Surrogate-model predictions

At the ML-estimated r2SCAN+rVV10 level, a LaRu₂(100)/Ho(10-10) junction shows a separation work of 3.53 J/m^2.